ML-DFT-r2SCAN gives the ZrPd3/SiGe(001) metal-semiconductor junction a specific interfacial energy of 0.79 J/m². ML-DFT-r2SCAN predicts that the Ni2Si/AlGaN2(000-1) metal-semiconductor junction has a specific interfacial energy of 2.22 J/m². ML-DFT-r2SCAN predicts that the Zr/β-Ga2O3(001) metal-semiconductor junction has a specific interfacial energy of -5.11 J/m². ML-DFT-r2SCAN gives the LaPt5/α-Ga2O3(0001) metal-semiconductor junction a specific interfacial energy of 0.52 J/m². ML-DFT-r2SCAN predicts that Zn on InGaAs2(001) has a specific interfacial energy of 0.53 J/m². ML-DFT-r2SCAN gives the Re2P/AlGaSb2(001) metal-semiconductor junction a specific interfacial energy of 1.30 J/m². ML-DFT-r2SCAN gives the PtSn4/AlGaN2(10-10) metal-semiconductor junction a specific interfacial energy of 1.64 J/m². ML-DFT-r2SCAN gives HfAl3 on AlGaN2(10-10) a specific interfacial energy of 0.93 J/m². ML-DFT-r2SCAN predicts that the PdGa5/InGaAs2(001) metal-semiconductor junction has a specific interfacial energy of 0.47 J/m². ML-DFT-r2SCAN gives ZrAl3 on ZnS(110) a specific interfacial energy of 0.68 J/m². ML-DFT-r2SCAN predicts that the CaAu5/Ge(110) metal-semiconductor junction has a specific interfacial energy of 0.30 J/m². ML-DFT-r2SCAN predicts that ZrGa on AlSb(001) has a specific interfacial energy of 0.49 J/m². ML-DFT-r2SCAN gives the TiPdGe/InAlAs2(001) metal-semiconductor junction a specific interfacial energy of 0.74 J/m². ML-DFT-r2SCAN predicts that the Pd2Si/InGaP2(001) metal-semiconductor junction has a specific interfacial energy of 0.91 J/m². ML-DFT-r2SCAN gives the VIr3/CdSe(0001) metal-semiconductor junction a specific interfacial energy of 1.49 J/m². ML-DFT-r2SCAN gives Nb3Ga on Si(111), with segregated Al a specific interfacial energy of 0.12 J/m². ML-DFT-r2SCAN predicts that the TiCu2Al/AlGaAs2(001) metal-semiconductor junction has a specific interfacial energy of 0.95 J/m². ML-DFT-r2SCAN gives the Ni2Si/6H-SiC(000-1) metal-semiconductor junction a specific interfacial energy of 1.91 J/m². ML-DFT-r2SCAN gives the Ta3B4/4H-SiC(0001) metal-semiconductor junction a specific interfacial energy of 2.19 J/m². ML-DFT-r2SCAN gives the Co2Si/AlGaN2(0001) metal-semiconductor junction a specific interfacial energy of 2.23 J/m². ML-DFT-r2SCAN gives the Hf5Sn3/AlGaN2(0001) metal-semiconductor junction a specific interfacial energy of 0.39 J/m². ML-DFT-r2SCAN gives the Bi/ZnS(001) metal-semiconductor junction a specific interfacial energy of 0.77 J/m². ML-DFT-r2SCAN predicts that NiZn on AlN(000-1) has a specific interfacial energy of 1.97 J/m². ML-DFT-r2SCAN predicts that the RuO2/c-BN(001) metal-semiconductor junction has a specific interfacial energy of -1.60 J/m².